Learned estimates of DFT results for materials that may not exist (not simulated directly):

When a crystalline V₃TaN₄/amorphous HfO₂ gate stack is calculated with ML-r2SCAN meta-GGA (remark: a learned potential made the glass; this method failed a lab check), the effective work function is 3.81 eV.
We ran ML-r2SCAN meta-GGA on a crystalline MoPd/amorphous Al₂O₃ gate stack, with 4.5 interfacial O atoms per nm² (remark: a learned potential made the glass; this method failed a lab check) and found that its effective work function is 5.22 eV.
We ran ML-r2SCAN meta-GGA on W3Nb on amorphous HfSiO4 (remark: a learned potential made the glass; this method failed a lab check) and found that its effective work function is 4.14 eV.
When ScV on amorphous SiO2 is calculated with ML-r2SCAN meta-GGA (remark: a learned potential made the glass; this method failed a lab check), the effective work function is 3.26 eV.
We ran ML-r2SCAN meta-GGA on largely disordered NbZn on amorphous HfSiO4 with 7 O/nm² between them (remark: a learned potential made the glass; this method failed a lab check) and found that its effective work function is 4.74 eV.
When an Os₃Mg/amorphous Al₂O₃ gate stack, with 4.5 interfacial O atoms per nm² is calculated with ML-r2SCAN meta-GGA (remark: a learned potential made the glass; this method failed a lab check), the effective work function is 4.08 eV.
When a crystalline Zn/amorphous Al₂O₃ gate stack is calculated with ML-r2SCAN meta-GGA (remark: a learned potential made the glass; this method failed a lab check), the effective work function is 4.03 eV.
When a crystalline TiCrC₂/amorphous ZrO₂ gate stack is calculated with ML-r2SCAN meta-GGA (remark: a learned potential made the glass; this method failed a lab check), the effective work function is 4.33 eV.